{"formula": "SiLaAlOx glass (Si:La:Al = 46:28:26)", "xc": "ML-r2SCAN", "remark": "a learned potential made the glass", "energy of formation per atom [eV atom⁻¹]": -3.22}
{"formula": "Si-Ta-O-N glass (cation ratio Si:Ta = 80:20, N/(N+O) = 0.22)", "xc": "ML-r2SCAN", "remark": "a learned potential made the glass", "energy of formation per atom [eV atom⁻¹]": -2.41}
{"formula": "amorphous Si51Mg33Ti16 oxynitride with 31% N", "xc": "ML-r2SCAN", "remark": "a learned potential made the glass", "energy of formation per atom [eV atom⁻¹]": -2.34}
{"formula": "La-Si-Ti-O-N glass (cation ratio La:Si:Ti = 61:34:5, N/(N+O) = 0.17)", "xc": "ML-r2SCAN", "remark": "a learned potential made the glass", "energy of formation per atom [eV atom⁻¹]": -3.10}
{"formula": "amorphous Si53Sc40La7 oxide", "xc": "ML-r2SCAN", "remark": "a learned potential made the glass", "energy of formation per atom [eV atom⁻¹]": -3.27}
{"formula": "amorphous Sb10Ge12Se49Te29", "xc": "ML-r²SCAN+D3", "remark": "a learned potential made the glass", "energy of formation per atom [eV atom⁻¹]": -0.06}
{"formula": "Ge–Si–Te glass (6 at.% Ge, 17 at.% Si and 77 at.% Te)", "xc": "ML-r²SCAN+D3", "remark": "a learned potential made the glass", "energy of formation per atom [eV atom⁻¹]": 0.06}
{"formula": "amorphous Ge14Te86", "xc": "ML-r²SCAN+D3", "remark": "a learned potential made the glass", "energy of formation per atom [eV atom⁻¹]": 0.09}
{"formula": "amorphous As oxynitride with 20% N", "xc": "ML-r2SCAN", "remark": "a learned potential made the glass", "energy of formation per atom [eV atom⁻¹]": -1.47}
{"formula": "amorphous Si82Sr10Ta8 oxide", "xc": "ML-r2SCAN", "remark": "a learned potential made the glass", "energy of formation per atom [eV atom⁻¹]": -2.96}
{"formula": "Si–As–Te–Se glass (11 at.% Si, 38 at.% As, 22 at.% Te and 29 at.% Se)", "xc": "ML-r²SCAN+D3", "remark": "a learned potential made the glass", "energy of formation per atom [eV atom⁻¹]": -0.04}
{"formula": "SiYMgOx glass (Si:Y:Mg = 49:27:24)", "xc": "ML-r2SCAN", "remark": "a learned potential made the glass", "energy of formation per atom [eV atom⁻¹]": -3.18}
{"formula": "Ge–Sb–S glass (24 at.% Ge, 12 at.% Sb and 64 at.% S)", "xc": "ML-r²SCAN+D3", "remark": "a learned potential made the glass", "energy of formation per atom [eV atom⁻¹]": -0.26}
{"formula": "amorphous Si85Al15 oxynitride with 22% N", "xc": "ML-r2SCAN", "remark": "a learned potential made the glass", "energy of formation per atom [eV atom⁻¹]": -2.44}
{"formula": "Ge–As–Te–Se glass (33 at.% Ge, 32 at.% As, 11 at.% Te and 24 at.% Se)", "xc": "ML-r²SCAN+D3", "remark": "a learned potential made the glass", "energy of formation per atom [eV atom⁻¹]": 0.01}
{"formula": "SrSiAlOx glass (Sr:Si:Al = 51:30:19)", "xc": "ML-r2SCAN", "remark": "a learned potential made the glass", "energy of formation per atom [eV atom⁻¹]": -3.19}